Rough figures, taken from calculations and perturbed at random

GaAs, Zn<sub>Ga</sub>–As<sub>Ga</sub> complex; approximate HSE06 hybrid DFT; E(0/1−) - E<sub>VBM</sub>: 1.38 eV
AlN, Va<sub>N</sub>–Sc<sub>Al</sub> complex; approximate HSE06 hybrid DFT; E(3+/2+) - E<sub>VBM</sub>: 0.55 eV